Estimated by a model fitted to DFT

Calculations on the tetragonal HfO₂ (001)/ThO₂ (111) interface with surrogate r²SCAN+rVV10 yield a work of separation of 1.58 J/m².

Calculations on Fm-3m ThP(100) on Pm-3m NdB6(111) with surrogate r²SCAN+rVV10 yield a work of separation of 1.42 J/m².

Calculations on the Mo₂B (001)/LaSF (101) interface with surrogate r²SCAN+rVV10 (remark: this method failed a lab check: work of separation) yield a work of separation of 2.04 J/m².

Calculations on the YPt₃ (100)/LaZn₅ (101̄0) interface with surrogate r²SCAN+rVV10 yield a work of separation of 4.28 J/m².